formula; space group; case; theory; remark; result
In0.4375Ga0.5625As/AlAs0.25P0.75 on GaAs(001); -; -; ML-HSE06 + SOC; this method failed a lab check; hole barrier from the first layer into the second 1.0 eV
a-SiO2–Sc2O3–MgO–SrO (66.3 mol% SiO2, 12.4 mol% Sc2O3, 15.7 mol% MgO, 5.6 mol% SrO); -; -; ML-HSE06; a learned potential made the glass; predicted gap with tail states 5.6 eV
Ge1 I7 Mg4 Pu1; C2/m, No. 12; -; ML-r²SCAN+rVV10; -; predicted band gap 0.4 eV
Cs2PtBr6; Fm-3m; interstitial Pt; ML-r²SCAN+rVV10 with HSE06 band edges; further charges may be stable; transition level above valence band (+1/0) 1.4 eV
Co1 Fe1 Rh1 Zn1; P4/mmm, No. 123; -; ML-r2SCAN; -; shear modulus 85 GPa
Mn1 Pd1 Te1; Pnma, No. 62; -; ML-r2SCAN; -; bulk modulus 82 GPa
Au3 Rb1 Se2; P-3m1, No. 164; -; ML-r2SCAN; -; mean lattice thermal conductivity with one isotope of each element at 300 K by the Boltzmann equation in r2SCAN 0.4 W/(m K)
C3H6LiO7P; P-1, No. 2; -; ML-r²SCAN+rVV10; -; hole mass 13 m_e
Ca2PI(10-11) [R-3m]/GeSe(001) [Pnma] heterojunction; -; -; ML-r²SCAN+rVV10 with HSE06 band edges; -; valence offset (film less substrate) -0.3 eV
Fe56Co13W13B18 amorphous alloy (at.%); -; -; ML-r2SCAN; a learned potential made the glass; formation energy 0.1 eV/atom
Ga1 Pd6 Ta1; P4/mmm, No. 123; -; ML-r2SCAN; -; plasma frequency 2.3 eV
TeO3(01-12) [R-3c]/SrAu2O4(100) [I4_1/a] heterojunction; -; -; ML-r²SCAN+rVV10 with HSE06 band edges; -; valence offset (film less substrate) -1.5 eV
BeAl2SnN4; Pc; -; ML-r2SCAN; -; electron effective mass 0.3 m_e
Ba1 Cd2 O5 Ru1; Immm, No. 71; (012) face; ML-r2SCAN; -; surface energy 1.0 J/m2
K3Sb(NO3)3F3; Cmc21; -; ML-r2SCAN; -; predicted band gap 3.8 eV
Sc4LuGaN2; P-6m2; -; ML-r2SCAN; -; predicted band gap 0.0 eV